Estimates for ideal, clean interfaces

| Compound | Functional | Remark | Result |
|---|---|---|---|
| cubic Laves phase YPt$_2$(110)/cubic zirconium dodecaboride (100) stack | ML-r2SCAN+rVV10 | - | work of separation (WoS) 3.17 J/m2 |
| iron(110)–rutile-type silica(100) interface | ML-r2SCAN+rVV10 | this method failed a lab check: a work of adhesion's change between two substrates | interfacial cleavage energy 0.87 J/m2 |
| cubic scandium arsenide (100)/D03 LaMg$_3$(111) stack | ML-r2SCAN+rVV10 | - | work of separation (WoS) 1.37 J/m2 |
| R-3 CrGeTe3(0001) on P63/mmc BN(0001) | ML-r2SCAN+rVV10 | - | work of separation (WoS) 0.3 J/m2 |
| orthorhombic Pt$_2$Ge$_3$(100)/tetragonal nickel fluoride (110) stack | ML-r2SCAN+rVV10 | this method failed a lab check: work of separation | work of separation (WoS) 0.81 J/m2 |
| cubic Pd$_{13}$Te$_3$(100)/bcc cesium(110) stack | ML-r2SCAN+rVV10 | - | work of separation (WoS) 1.24 J/m2 |
| chalcopyrite CaGeN$_2$(110)/rhombohedral GST124(0001) stack | ML-r2SCAN+rVV10 | - | work of separation (WoS) 0.37 J/m2 |
| Pm-3m BaMoO3(110) on Pm-3m Ni3Si(110) | ML-r2SCAN+rVV10 | - | work of separation (WoS) 1.92 J/m2 |
| Im-3m K(111) on P4/nmm CaHBr(001) | ML-r2SCAN+rVV10 | this method failed a lab check: work of separation | work of separation (WoS) 0.19 J/m2 |
| hexagonal tungsten carbide (10$\bar{1}$1)/rhombohedral potassium lanthanum sulfide (10$\bar{1}$1) stack | ML-r2SCAN+rVV10 | this method failed a lab check: work of separation | work of separation (WoS) 1.17 J/m2 |
| hexagonal yttrium diboride (11$\bar{2}$0)/tetragonal Y$_2$BiO$_2$(103) stack | ML-r2SCAN+rVV10 | - | work of separation (WoS) 1.69 J/m2 |
| cubic platinum diphosphide (100)/tetragonal AlGaAs$_2$(100) [zincblende (110)] stack | ML-r2SCAN+rVV10 | - | work of separation (WoS) 1.65 J/m2 |
| tetragonal Si$_3$Ge(110) [diamond structure (100)]/tetragonal thorium oxysulfide (001) stack | ML-r2SCAN+rVV10 | - | work of separation (WoS) 1.12 J/m2 |
| tetragonal CoPt(100)/orthorhombic strontium bismuth tantalate (100) stack | ML-r2SCAN+rVV10 | this method failed a lab check: work of separation | work of separation (WoS) 2.1 J/m2 |
| tetragonal trinickel phosphide (101)/cubic rubidium bromide (110) stack | ML-r2SCAN+rVV10 | this method failed a lab check: work of separation | work of separation (WoS) 0.51 J/m2 |
| CuPd(110)–bismuth oxychloride (001) interface | ML-r2SCAN+rVV10 | this method failed a lab check: a work of adhesion's change between two substrates | interfacial cleavage energy 0.62 J/m2 |